# Approximate values from a learned model for real and hypothetical materials

| Crystal | Symmetry | Functional | Remark | Predicted VBM–CBM gap [eV] |
|---|---|---|---|---|
| YInSi4As5N5 | I4/mcm | ML-r2SCAN meta-GGA | - | 0.42 |
| InSbSeS2 | R-3m | ML-r2SCAN meta-GGA | - | 0.81 |
| Be3Ir2Mg4 | Cmmm | ML-r2SCAN meta-GGA | - | 0.00 |
| Mg15BAsS15 | R3m | ML-r²SCANh | - | 2.69 |
| Cu2PO4F | C2/c | ML-r2SCAN meta-GGA | - | 1.24 |
| Ga6IrPtBa2 | R-3m | ML-r2SCAN meta-GGA | - | 0.00 |
| Pd9Ge2Bi | P4/mmm | ML-r2SCAN meta-GGA | - | 0.00 |
| WRuO5 | Cc | ML-r²SCAN+rVV10 | - | 0.05 |
| Dy15AlNi2Te3Pb6 | Pm | ML-r2SCAN meta-GGA | 4f levels left out | 0.00 |
| CuNi5Sc6 | Cmmm | ML-r2SCAN meta-GGA | - | 0.00 |
| Mg9Bi2Au3F9 | C2221 | ML-r²SCAN+rVV10 | - | 0.00 |
| MoBiCuO5 | Cmcm | ML-r2SCAN meta-GGA | - | 0.87 |